- monoclinic TiGaAl2Se6 [P21]: ML-HSE06 volume 25.8 Å³/atom